Throughout this document, values are a machine-learned model's estimates of what the named functional would produce, not calculations or measurements. Some random noise has been added.

Within ML-predicted HSE, the binding energy (positive if they attract) (between neutral defects) for N on O's site next to Se on O's site in tetragonal SrTiO3 (I4/mcm) comes to 0.25 eV.
[ML-predicted HSE] The binding energy (positive if they attract) (between neutral defects) for interstitial Mo next to interstitial Ni in monoclinic HfO2 (P21/c) is 0.2 eV.
For Bi on Zn's site next to interstitial Mo in wurtzite ZnO (P63mc), the pair binding energy (isolated defects minus complex) for neutral pair from neutral constituents at the ML-predicted HSE level of theory is 0.49 eV.
The association energy (energy released on pairing) for neutral defects obtained with ML-predicted HSE for a complex of a titanium interstitial defect and a sodium interstitial defect (Ti_i–Na_i) in zincblende zinc telluride is about 0.45 eV.
Note that the ML-predicted HSE defect binding energy (pair and separate parts all uncharged, positive means bound) for the nearest-neighbour configuration of antimony on the W sublattice and a single fluorine adatom in 1L-WS2 is about 0.68 eV.
The ML-predicted HSE data give the binding energy (positive if they attract) (between neutral defects) for the Ni-Cl pair (Ni(i)–Cl(Se)) in 2H-WSe2 as 0.0 eV.
For the W_Zn–Au_i pair in cubic ZnTe, the binding energy of the complex for neutral pair from neutral constituents (energy released on pairing) at the ML-predicted HSE level of theory is 2.25 eV.
Within the ML-predicted HSE approximation, the binding energy (drop in energy from two distant neutral defects to one neutral pair) for the nearest-neighbour configuration of an added vanadium atom on top of the layer and the antimony-on-Se substitution in 1L-WSe2 takes the value 1.7 eV.
For a vacancy of C next to W on Si's site in 3C-SiC (F-43m), the ML-predicted HSE pair binding energy (neutral pair from neutral constituents, positive if bound) is 2.6 eV.
Turning to the S–As complex (S<sub>O</sub>–As<sub>O</sub>) in zircon-type ZrSiO<sub>4</sub>, the ML-predicted HSE binding energy (neutral defects, isolated defects minus complex) amounts to about 0.2 eV.
Result for a pair made of a Br substitutional on O and a Zn interstitial in alpha-aluminium oxide (R-3c), ML-predicted HSE level, association energy (positive means attraction) for neutral defects: -1.27 eV.
Using ML-predicted HSE, we find that the Eb for neutral defects (positive = bound) for Co on Ga's site next to interstitial Fe in β-Ga2O3 (C2/m) is 1.0 eV.
